Surrogate-model predictions for materials that may not exist

ML-DFT-r2SCAN run on hexagonal Li4Ca5AgRh4 (#187) finished: resistivity × MFP, worst axis = 39.7 ×10⁻¹⁶ Ω m²
ML-DFT-r2SCAN run on tetragonal LaFe4B4 (#137) finished: resistivity × MFP, worst axis = 51 ×10⁻¹⁶ Ω m²
ML-DFT-r2SCAN run on monoclinic Nd2Y4C2SeS (#11) finished: resistivity × MFP, worst axis = 83 ×10⁻¹⁶ Ω m²
ML-DFT-r2SCAN run on Co3Rh4 (I4/mmm) finished: resistivity × MFP, worst axis = 12.6 ×10⁻¹⁶ Ω m²